Task: estimate the ML-r²SCAN result for Dy3Pt3Ga8 [Immm, orthorhombic].
Answer: minimum plasma frequency 2.62 eV

Task: estimate the ML-r²SCAN result for a neutral Se vacancy in Sc6TeSe12 [R-3] (Se-rich).
Answer: unrelaxed defect formation energy 1.36 eV